Surrogate-model predictions

Task: estimate the surrogate HSE06 result for Re on the Hf sublattice as a nearest neighbour of a vacancy on the O sublattice in m-HfO2.
Answer: pair binding energy at total charge -1 1.32 eV